# Approximate values from a learned model for known or invented materials

- amorphous Al43Hf32Fe25 oxynitride with 49% N: ML-r2SCAN with HSE06's shift (remark: a learned potential made the glass; this method failed a lab check) refractive index at 633 nm 2.24
- BaWO3(SeO3) [P21/c]: ML-r2SCAN shifted to the HSE06 gap refractive index at 589 nm 2.0